These calculated values have been blurred a little, so none is exact

Formula  Case  Functional  Remark  Reaction energy gain for Ba_Hf(+1) + Zr_Hf(0) → Ba_Hf–Zr_Hf(+1) [eV]
monoclinic HfO2  nearest-neighbour pair of the Ba-on-Hf substitution and one Zr atom in place of a host Hf atom  approximate HSE06  the host may rearrange around Ba_Hf–Zr_Hf(+1); a lower state of Ba_Hf–Zr_Hf(+1) may be missing; the host may rearrange around Ba_Hf(+1); a lower state of Ba_Hf(+1) may be missing  0.1